Approximate values from a learned model for known or invented materials (not first-principles results).

## Sc<sub>8</sub>Te<sub>4</sub>Se<sub>3</sub>S (R-3m, no. 166)
ML-r²SCAN results
shear modulus: 44.0 GPa

## Ta<sub>2</sub>Hf<sub>2</sub>C<sub>3</sub>Se<sub>2</sub> (P-3m1, no. 164)
ML-r²SCAN+rVV10 results
formation energy: -1.06 eV/atom